{"compound": "β-Al0.75Ga1.25O3/β-Al0.75In0.25GaO3 heterojunction, pseudomorphic on β-Ga2O3(010)", "method": "an ML model of a dielectric-dependent hybrid with spin–orbit coupling", "remark": "this method failed a lab check", "conduction band offset of β-Al0.75In0.25GaO3 with respect to β-Al0.75Ga1.25O3 [eV]": -0.26}